Learned estimates of DFT results:

Task: estimate the ML-DFT-r2SCAN result for Mg in Mo at 550 K.
Answer: free energy of segregation to grain boundaries -0.53 eV

Task: estimate the ML-DFT-r2SCAN result for S in Al at 700 K.
Answer: free energy of segregation to grain boundaries -1.04 eV